# Surrogate-model predictions for known or invented materials (not calculations)

Calculations on a cubic SrZrO3 (100)/α-Li3N (10-10) junction with ML-r²SCAN+rVV10 with HSE06 band edges yield a valence offset (film less substrate) of -1.88 eV. With ML-r²SCAN+rVV10 with HSE06 band edges, we obtain for Imma Zn2SnO4(101) [spinel (111)] on P21/m Zn3Mo2O9(001) a valence offset (film less substrate) of 0.61 eV. With ML-r²SCAN+rVV10 with HSE06 band edges, we obtain for Fm-3m LaN(100) on Pmc21 AlInN2(100) [wurtzite (11-20)] a valence offset (film less substrate) of 0.53 eV. With ML-r²SCAN+rVV10 with HSE06 band edges, we obtain for Fm-3m KCl(100) on Fm-3m SrSe(100), fit 2 a valence offset (film less substrate) of -3.00 eV. Calculations on P4mm BaTiO3(110) on Fm-3m Ar(110) with ML-r²SCAN+rVV10 with HSE06 band edges yield a valence offset (film less substrate) of 4.27 eV. Calculations on a cubic Li2AgSb (110)/monoclinic HfZrO4 (001) [ferroelectric hafnia (100)] junction with ML-r²SCAN+rVV10 with HSE06 band edges yield a valence offset (film less substrate) of 4.96 eV. Calculations on a monoclinic ZnWO4 (010)/trigonal Hf2N2S (01-11) junction with ML-r²SCAN+rVV10 with HSE06 band edges yield a valence offset (film less substrate) of -3.10 eV. With ML-r²SCAN+rVV10 with HSE06 band edges, we obtain for an orthorhombic BaTiO3 (100)/tetragonal BaSrTi2O6 (110) [perovskite (100)] junction a valence offset (film less substrate) of -0.15 eV. With ML-r²SCAN+rVV10 with HSE06 band edges, we obtain for a cubic SiC2N4 (100)/cubic BaS (100) junction, fit 2 a valence offset (film less substrate) of -1.00 eV. Calculations on Fm-3m BaTe(100) on R-3c RhF3(0001) with ML-r²SCAN+rVV10 with HSE06 band edges yield a valence offset (film less substrate) of 1.77 eV. Calculations on a hexagonal Si3N4 (10-10)/tetragonal Zn3P2 (101) junction with ML-r²SCAN+rVV10 with HSE06 band edges yield a valence offset (film less substrate) of -1.92 eV. With ML-r²SCAN+rVV10 with HSE06 band edges, we obtain for a cubic SrF2 (111)/tetragonal SnF4 (001) junction a valence offset (film less substrate) of 3.01 eV.